Approximate values from a learned model (not first-principles results).

With ML-r²SCAN+rVV10, we obtain for Sn2NbO6 [Pnna] a predicted least direct gap of 1.13 eV.